Estimates for ideal, clean interfaces

hexagonal Ho(101̄0) covered by β-Mo₂N(100) / ML-r2SCAN+rVV10 / work of separation: 3.36 J/m²
tetragonal Zr₃Te(101) covered by hexagonal LaGa₂(101̄1) / ML-r2SCAN+rVV10 / work of separation: 2.09 J/m²
orthorhombic PtGe(001) covered by bcc W(111) / ML-r2SCAN+rVV10 / work of separation: 3.79 J/m²
rhombohedral La₄Ti₃O₁₂(0001) covered by cubic HfRu(110) / ML-r2SCAN+rVV10 (remark: this method failed a lab check: work of separation) / work of separation: 1.43 J/m²